Task: estimate the ML-HSE06 + SOC result for the Al0.5In0.5Sb–In0.5625Al0.375Ga0.0625Sb heterointerface on a (001) In0.75Al0.25As substrate.
Answer: predicted bandgap of the first layer 0.8 eV

Q: What does ML-r²SCAN give for LuTi7N8 (Fm-3m)?
A: The first-moment Debye temperature is 721 K.

Q: What does ML-r²SCAN+rVV10 shifted to the HSE06 gap give for KMg2Al2Cl7 (C2/m)?
A: The long-wavelength index of refraction is 1.7.

Task: estimate the ML-r²SCAN result for MgIn5 (Cmmm).
Answer: electrical resistivity times electron mean free path (ρ·λ) for transport along the best axis 9 ×10⁻¹⁶ Ω m²

Q: What does ML-r²SCAN+U shifted to the HSE06 gap give for FrFe2Cl7 (Cm)?
A: The n(589 nm) is 1.9.

Task: estimate the ML-r²SCAN result for Na2MnTiS4 (P2/m).
Answer: first-moment Debye temperature 360 K

Task: estimate the ML-r²SCAN shifted to the HSE06 gap result for Li9CrN5 (P-1).
Answer: Δn at 589 nm 0.25

Q: What does ML-r²SCAN give for MgIrRhSn (F-43m)?
A: The reflectivity at 450 nm is 45 %.

Task: estimate the ML-r²SCAN result for Mn2Co2ZnPtGa2 (P-4m2).
Answer: mean sound velocity v_m 3.0 km s⁻¹

Q: What does ML-r²SCAN give for Li3Ce2ScSe3S3 (C2/m)?
A: The energy difference from the first conduction band to the next with the same spin is 0.2 eV.

Q: What does ML-r²SCAN+rVV10, against HSE06's band edges give for a Ni interstitial (Ni(i)) in CuHgBe2GaTe5 (C2)?
A: The depth of the defect's deepest level from the nearer band edge is 0.5 eV.

Q: What does ML-r²SCAN give for AuPd4 (I4/m)?
A: The bulk modulus of elasticity is 177 GPa.

Q: What does ML-r²SCAN give for Nd5Co21B4 (P6/mmm) (remark: probably metallic, and in good metals electrons carry most of the heat)?
A: The minimum lattice contribution to the thermal conductivity is 1.1 W m⁻¹ K⁻¹.

Q: What does ML-r²SCAN and r²SCAN+rVV10 give for LiCd2Ga7S13 (C2/m)?
A: The below-bandgap Fresnel reflectance is 0.16.

Q: What does ML-r²SCAN give for Y3Mg2Ga (Cmmm)?
A: The imaginary part of the interband dielectric function at 1.5 eV is 27.

Task: estimate the ML-r²SCAN+rVV10 result for calcium telluride (Pnma) (at 300 K).
Answer: κ_lat (grain size 100 nm) 2.5 W m⁻¹ K⁻¹

Task: estimate the ML-r²SCAN+rVV10 result for Al0.34Ge0.29Sr0.22Hf0.15O1.131N0.319 glass (remark: a learned potential made the glass).
Answer: average bond distance 2.11 Å

Q: What does ML-r²SCAN give for HfCo3Ga2 (Cmmm)?
A: The lowest-energy plasmon is 17 eV.

Task: estimate the ML-r²SCAN+rVV10 result for Na3GaSe3 (P21/c).
Answer: elastic stiffness C33 42 GPa

Q: What does ML-r²SCAN+U give for BiRhO3 (R3) (at 300 K)?
A: The κ_lat (grain size 100 nm) is 4.1 W m⁻¹ K⁻¹.

Q: What does ML-r²SCAN give for Pd8AgSi2 (Immm)?
A: The imaginary part of the interband dielectric function at 1 eV is 42.

Q: What does ML-r²SCAN give for Sr5AgAu2 (I4/mcm)?
A: The C_abs/V of a small sphere in water (700–1350 nm) is 5.9 μm²/μm³.

Q: What does ML-r²SCAN+U+rVV10 give for Ti3SeCl7 (P3) (at 300 K)?
A: The percentage contribution of four-phonon processes to the scattering of heat-carrying phonons is 7.

Task: estimate the ML-r²SCAN+rVV10 with HSE06 band edges result for La2Si2O7(001) [P21/c] on a BaSiO3(001) [P212121] substrate.
Answer: conduction band discontinuity ΔE_c (positive if higher in the film) 0.5 eV